Estimated by a model fitted to DFT

At the estimated HSE06 level, the C interstitial next to B on the Hf sublattice in hafnon, HfSiO4 shows a complex binding energy for total charge -1 of 2.74 eV.
At the estimated HSE06 level, Nb on Hf's site next to interstitial Fe in HfO2 (space group Pca21) (remark: shallow levels aren't counted) shows a ε(+3/+2) measured down from the conduction band edge of 3.5 eV.
At the estimated HSE06 level, a Fe_Zr substitution paired with a K atom occupying a Hf site in HfZrO4 (space group Pc) (an ordered alloy) shows an association energy for Fe_Zr(-1) + K_Hf(-3) → Fe_Zr–K_Hf(-4) of -0.06 eV.
According to ML-predicted HSE06, Zr occupying one C site and F at a site normally held by C on neighbouring sites in 4H-SiC (remark: shallow levels aren't counted) has a distance of the +1/0 level below the conduction band of 0.56 eV.
According to ML-estimated r2SCAN, P substituting N and migrating via a N vacancy with charge -1 in β-Si3N4 has a diffusion barrier of 4.87 eV.
At the surrogate HSE06 level, the C_i-Si_i complex in diamond cubic Si (space group Fd-3m) shows a binding energy (positive if they attract) (C_i(0) + Si_i(+1) → C_i–Si_i(+1)) of 3.22 eV.
According to ML-HSE06, a Be_i interstitial beside titanium replacing a boron atom in bulk hexagonal BN has a binding energy of the complex formed via Ti_B(0) + Be_i(+2) → Ti_B–Be_i(+2) of 1.16 eV.
At the ML-estimated HSE06 level, a Ni atom occupying a Ga site next to P on the O site in β-Ga2O3 shows a binding energy (positive if they attract) (Fermi level at the host's own trapped hole's level) of 1.9 eV.
At the ML-estimated HSE06 level, a complex of substitutional Al on the Si sublattice and interstitial N in α-quartz SiO2 (remark: shallow levels aren't counted) shows a ε(-1/-2) − E_V of 5.25 eV.
According to ML-estimated HSE06, a Be atom at an interstitial site beside a Ge atom occupying an Al site in wurtzite AlN (remark: shallow levels aren't counted) has a +3/+1 thermodynamic level (from VBM) of 2.84 eV.
At the ML-estimated r2SCAN level, the +5 state of As in interstitial configuration in tetragonal SrTiO3 shows a migration barrier of 1.56 eV.
At the ML-estimated HSE06 level, interstitial Cu immediately neighbouring the Mg_Ga substitutional defect in wurtzite GaN (remark: shallow levels aren't counted) shows a transition level below conduction band (+1/0) of 2 eV.
At the surrogate HSE06 level, Au on Ge's site next to interstitial Be in germanium shows a neutral-state association energy of 1.63 eV.
According to surrogate HSE06, an interstitial Fe atom paired with F at an interstitial site at nearest-neighbour distance in α-SnO has a neutral-state association energy of 1.12 eV.
According to ML-HSE06, the 1NN complex of an extra Li atom between lattice sites with a vacancy on the Y sublattice in cubic Y2O3 (space group Ia-3) has a fixed-charge binding energy (q = -2) of 2.41 eV.
According to surrogate HSE06, interstitial Ge in charge state +2 in tetragonal ZrO2 has a hopping barrier for long-range diffusion of 1.84 eV.
At the ML-predicted HSE06 level, the 1NN complex of a single Cl atom replacing As with the Sn_Al substitutional defect in zinc-blende AlAs (space group F-43m) (remark: shallow levels aren't counted) shows a ε(0/-1) referenced to the valence band edge of 2.01 eV.
At the estimated HSE06 level, the Ga_Si-Co_i pair in sinoite (Si2N2O) (remark: shallow levels aren't counted) shows a -1/-2 level relative to the VBM of 5.69 eV.
At the ML-HSE06 level, substitutional Sn on the C sublattice paired with interstitial Be in diamond shows a binding energy (positive if they attract) (Fermi level at the valence band's top) of 0.14 eV.
At the ML-HSE06 level, cadmium at a scandium site paired with substitutional zinc on the scandium sublattice in cubic Sc2O3 (remark: shallow levels aren't counted) shows a -1/-2 level relative to the VBM of 1.46 eV.
At the ML-predicted HSE06 level, a single O vacancy and a single W atom replacing Ce side by side in ceria (CeO2) (remark: shallow levels aren't counted) shows a transition level for +4/+3 relative to the VBM of 2.46 eV.
At the ML-HSE06 level, interstitial Li in the first coordination shell of one Mo atom in place of a host Sn atom in tetragonal rutile SnO2 shows a charge-conserving binding energy for Mo_Sn(+1) + Li_i(+1) → Mo_Sn–Li_i(+2) of -0.3 eV.
At the surrogate r2SCAN level, interstitial Co with charge +1 in zinc-blende ZnS shows a migration barrier of 0.62 eV.
According to ML-estimated HSE06, Be on In's site next to Hf on In's site in cubic InP (space group F-43m) has a binding energy (positive if they attract) (Be_In(-1) + Hf_In(+1) → Be_In–Hf_In(0)) of 0.29 eV.
At the ML-predicted HSE06 level, the Li_Zn-Zn_i complex in wurtzite ZnO (space group P63mc) shows a binding energy (Fermi level at the conduction band's bottom) of 2.31 eV.
According to ML-predicted HSE06, a nearest-neighbor pair of a W atom occupying a Ti site and P substituting for O in anatase TiO2 (space group I41/amd) has a binding energy (positive if they attract) (P_O(-1) + W_Ti(0) → P_O–W_Ti(-1)) of 0.39 eV.
At the estimated HSE06 level, La on Zr's site next to interstitial Co in ZrSiO4 (space group I41/amd) shows a binding energy for all-neutral constituents of 5.49 eV.
According to estimated HSE06, a complex of a boron atom occupying a gallium site and calcium at a gallium site in zinc-blende GaAs has a complex binding energy, B_Ga(0) + Ca_Ga(-1) → B_Ga–Ca_Ga(-1) of 0.22 eV.
According to ML-estimated HSE06, the F_P-Te_P complex in zinc-blende GaP has an energy lowering upon pairing, F_P(+2) + Te_P(+1) → F_P–Te_P(+3) of -0.4 eV.
According to ML-estimated HSE06, the Zn_Ga-F_i pair in CuAu-I ordered InGaAs2 (space group P-4m2) (an ordered alloy) has a binding energy when E_F lies at mid-gap of 0.01 eV.
At the estimated HSE06 level, the 1NN complex of Li substituting for Mo with Nb substituting for Mo in 2H-MoS2 shows a binding energy with the Fermi level at the conduction band's bottom of -1.21 eV.
At the ML-estimated HSE06 level, La substituting for Al directly beside Mn occupying one Al site in theta-Al2O3 (space group C2/m) (remark: shallow levels aren't counted) shows a transition level above valence band (+1/0) of 1.85 eV.